ML estimates (not simulated directly).

According to ML-r²SCAN, tetragonal In2CoB4AuF12 (I4/m, #87) has an estimated bandgap energy of 1.75 eV.
At the ML-HSE level, rhombohedral Zr3Te2SeS3 (R3m, #160) shows an estimated bandgap energy of 0.34 eV.
At the ML-r²SCAN level, an ErAu2/H-terminated diamond(110) Schottky contact shows an interfacial energy γ of 0.06 J/m².
At the ML-RPBE level, the (213) face of tetragonal Mo9CaSi4 (I4/mcm, #140) shows an adsorption energy of atomic hydrogen at the GGA-RPBE level of -0.93 eV.